Output of a DFT surrogate for materials that may not exist (not first-principles results)

ML-HSE06 gives a v_S center in AgBGeS4 (I-4, No. 82) (remark: further charges may be stable) an Ec − ε(-/0) of 1.25 eV.